Within ML-HSE06 with spin–orbit coupling, AlAsSb (Sb content 43.75%)/MgSTe (Te content 43.75%), pseudomorphic on InP(001) (remark: this method failed a lab check) is found to have a ΔE_c (MgS0.5625Te0.4375 relative to AlAs0.5625Sb0.4375) of 0.2 eV.

Si0.875Sn0.125/AlAs on Si(001) was studied in ML-HSE06 with spin–orbit coupling (remark: this method failed a lab check), where its ΔE_c (AlAs relative to Si0.875Sn0.125) equals 0.2 eV.

Si0.875Ge0.125/Si0.5Ge0.5 on Ge(001) was studied in ML-HSE06 with spin–orbit coupling (remark: this method failed a lab check), where its ΔE_c (Si0.5Ge0.5 relative to Si0.875Ge0.125) equals 0.3 eV.

Within ML-HSE06 with spin–orbit coupling, InAs/InGaSb (In content 50%), pseudomorphic on GaSb(110) (remark: this method failed a lab check) is found to have a ΔE_c (In0.5Ga0.5Sb relative to InAs) of 0.9 eV.